## cubic intermetallic Y4InGa12 in Im-3m
ML-r2SCAN results
imaginary part of the dielectric constant due to interband transitions at 1 eV: 58

## tetragonal intermetallic NiMg2Pt9 in P4/mmm
ML-r2SCAN results
imaginary part of the dielectric constant due to interband transitions at 1 eV: 57

## cubic intermetallic TiCrMg4 in F-43m
ML-r2SCAN results
imaginary part of the dielectric constant due to interband transitions at 1 eV: 39.1

## SrIrSn in P21/c
ML-r2SCAN results
imaginary part of the dielectric constant due to interband transitions at 1 eV: 24.1

## rhombohedral Y8As3NTe4 in R-3m
ML-r2SCAN results
imaginary part of the dielectric constant due to interband transitions at 1 eV: 7.1

## rhombohedral BiMgSiHf in R3m
ML-r2SCAN results
imaginary part of the dielectric constant due to interband transitions at 1 eV: 17.2

## tetragonal intermetallic Mg4RhBi3 in P4/mmm
ML-r2SCAN results
imaginary part of the dielectric constant due to interband transitions at 1 eV: 29.5

## tetragonal intermetallic MgPt2Zn2 in P4/mbm
ML-r2SCAN results
imaginary part of the dielectric constant due to interband transitions at 1 eV: 23.5

## tetragonal intermetallic In2PdZn4Ga3 in P-4m2
ML-r2SCAN results
imaginary part of the dielectric constant due to interband transitions at 1 eV: 54.4

## orthorhombic Cr28NiGe7Te5O14 in Cmcm
ML-r2SCAN results
imaginary part of the dielectric constant due to interband transitions at 1 eV: 13.3

## hexagonal Y2SiN in P6_3/mmc
ML-r2SCAN results
imaginary part of the dielectric constant due to interband transitions at 1 eV: 19.7

## Ca2La2Rh in P4/mmm
ML-r2SCAN results
imaginary part of the dielectric constant due to interband transitions at 1 eV: 30.8

## monoclinic hafnium sulfide Hf5S2 in C2/c
ML-r2SCAN results
imaginary part of the dielectric constant due to interband transitions at 1 eV: 34.8

## cubic intermetallic YMg2 in Fd-3m
ML-r2SCAN results
imaginary part of the dielectric constant due to interband transitions at 1 eV: 30.0

## monoclinic Mn2Co4SiAs in P2_1/m
ML-r2SCAN results
imaginary part of the dielectric constant due to interband transitions at 1 eV: 16.9

## tetragonal SmAl2InCu2Si6 in P4/mmm
ML-r2SCAN results
imaginary part of the dielectric constant due to interband transitions at 1 eV: 51.5

## NiPdGa in P4/nmm
ML-r2SCAN results
imaginary part of the dielectric constant due to interband transitions at 1 eV: 22.8

## orthorhombic scandium niobium gallium carbide Sc9Nb2Ga4C6 in Cmcm
ML-r2SCAN results
imaginary part of the dielectric constant due to interband transitions at 1 eV: 20.2

## tetragonal Ag3SiTe4 in I-42m
ML-r2SCAN results
imaginary part of the dielectric constant due to interband transitions at 1 eV: 5.33

## monoclinic silver palladium oxide Ag2Pd3O8 in C2/m
ML-r2SCAN results
imaginary part of the dielectric constant due to interband transitions at 1 eV: 10.3

## monoclinic strontium platinum phosphide Sr3Pt2P4 in C2/m
ML-r2SCAN results
imaginary part of the dielectric constant due to interband transitions at 1 eV: 8.1

## trigonal zirconium gallium nickel oxide Zr3Ga2Ni2O2 in P-3m1
ML-r2SCAN results
imaginary part of the dielectric constant due to interband transitions at 1 eV: 25.8

## Eu2Ni3P in Fmmm
ML-r2SCAN results
imaginary part of the dielectric constant due to interband transitions at 1 eV: 34.8

## orthorhombic O2Cu3In3 in Pmmm
ML-r2SCAN results
imaginary part of the dielectric constant due to interband transitions at 1 eV: 22.3

## orthorhombic iridium gallium phosphide Ir4Ga5P in Pna2_1
ML-r2SCAN results
imaginary part of the dielectric constant due to interband transitions at 1 eV: 23.4

## tetragonal intermetallic Cu2PdHf in P4/mmm
ML-r2SCAN results
imaginary part of the dielectric constant due to interband transitions at 1 eV: 24.9

## orthorhombic intermetallic ScCoNi in Imma
ML-r2SCAN results
imaginary part of the dielectric constant due to interband transitions at 1 eV: 47.3

## hexagonal intermetallic ScRu3 in P-6m2
ML-r2SCAN results
imaginary part of the dielectric constant due to interband transitions at 1 eV: 61

## trigonal scandium hafnium nitride Sc15Hf11N27 in P3m1
ML-r²SCAN+rVV10 results
imaginary part of the dielectric constant due to interband transitions at 1 eV: 3.91

## Mn2Rh2Sn in P4/mbm
ML-r2SCAN results
imaginary part of the dielectric constant due to interband transitions at 1 eV: 30.7

## orthorhombic intermetallic HfCo2 in Cmcm
ML-r2SCAN results
imaginary part of the dielectric constant due to interband transitions at 1 eV: 40.1

## CsSc22Ta2Au3S21 in P-42m
ML-r2SCAN results
imaginary part of the dielectric constant due to interband transitions at 1 eV: 22.8